Estimates for ideal, clean interfaces

formula & theory & remark & work of separation [J/m²] \\
\hline
TiGa₃ (101) (I4/mmm) with a WC (112̄0) (P6̄m2) overlayer & surrogate r²SCAN+rVV10 & - & 3.74 \\
Ta (110) (Im3̄m) with a Dy (101̄0) (P6₃/mmc) overlayer & surrogate r²SCAN+rVV10 & - & 2.99 \\
RbI (100) (Fm3̄m) with an Er (101̄0) (P6₃/mmc) overlayer & surrogate r²SCAN+rVV10 & this method failed a lab check: work of separation & 0.39 \\
YPd₃ (110) (Pm3̄m) with a MgAu (111) (Pm3̄m) overlayer & surrogate r²SCAN+rVV10 & - & 3.09 \\
Pt (110) (Fm3̄m) with a Ti₃B₄ (001) (Immm) overlayer & surrogate r²SCAN+rVV10 & - & 5.72 \\
LaSeF (101̄4) (P6₃/mmc) with a TaAs₂ (101̄) (C2/m) overlayer & surrogate r²SCAN+rVV10 & this method failed a lab check: work of separation & 0.65 \\
HoRh (100) (Pm3̄m) with a MoO₂ (001) (P4₂/mnm) overlayer & surrogate r²SCAN+rVV10 & - & 3.56 \\
NbP (101) (I4₁md) with a ZrTe (112̄0) (P6̄m2) overlayer & surrogate r²SCAN+rVV10 & - & 2.22 \\
ZnS (101̄0) (P6₃mc) with a La (111) (Fm3̄m) overlayer & surrogate r²SCAN+rVV10 & this method failed a lab check: work of separation & 1.95 \\
Fm-3m Ag(100) on Fm-3m CoSi2(111) & surrogate r²SCAN+rVV10 & - & 2.19 \\
Os(0001) on Al-ended Ti3AlC2(0001) (312 MAX structure) & surrogate r²SCAN+rVV10 & this method has passed no lab check, and failed one on pairs that react & 4.44 \\
W₂B (101) (I4/mcm) with a CoSn₂ (110) (I4/mcm) overlayer & surrogate r²SCAN+rVV10 & - & 3.4 \\